The following values are all machine-learning estimates of the named functional's results, rather than calculations or measurements. Some random noise has been added.

With exchange and correlation described by estimated r2SCAN meta-GGA, the best-site segregation energy (interface minus semiconductor interior) for substitutional phosphorus on the Ge site at the interface of Mo (bcc) on Ge(110) (remark: an idealized interface) is about -1.8 eV.
The value we adopt for the estimated r2SCAN meta-GGA segregation energy of an interface between Ag and Si(110) containing the copper interstitial (remark: an idealized interface) is -1.15 eV.
For reference, the estimated r2SCAN meta-GGA bulk-to-interface transfer energy (dopant energy at the best interface site minus that in the semiconductor) for interstitial aluminum where IrSi (MnP type) meets Si(110) (remark: an idealized interface) is -2.4 eV.
In the case of a single zirconium interstitial at the buried interface of V3Sn-covered Si(110) (remark: an idealized interface), the segregation energy (negative when the best interface site is more stable than a site inside the semiconductor) from estimated r2SCAN meta-GGA is -2.55 eV.
Turning to gallium on a host lattice site at an interface site in the YC2/Si(110) stack (remark: an idealized interface), the estimated r2SCAN meta-GGA bulk-to-interface segregation energy amounts to about -1.1 eV.
Q: What is the estimated r2SCAN meta-GGA segregation energy (best interface site versus semiconductor bulk, negative values favour pile-up) for Sr5Si3 on SiGe(100) with fluorine at an interstitial site at the interface (remark: an idealized interface)? A: -4.1 eV.
With estimated r2SCAN meta-GGA, the dopant segregation energy for a single molybdenum interstitial placed at the PtSn-on-Si(111) interface (remark: an idealized interface) is about -1.39 eV.
For reference, the estimated r2SCAN meta-GGA bulk-to-interface transfer energy (dopant energy at the best interface site minus that in the semiconductor) for one aluminum atom in place of a host Si atom in the interfacial region of Er/Si(111) (remark: an idealized interface) is -1.2 eV.
